Estimated by a model fitted to DFT

## baddeleyite-type HfO2, strontium substituting for hafnium beside lithium substituting for hafnium
surrogate HSE06 results
binding energy of the -3 complex: 0.94 eV

## 4H-SiC (P63mc), K on Si's site next to O on C's site
ML-HSE06 results
remark: shallow levels aren't counted
+2/+1 level relative to the VBM: 0.08 eV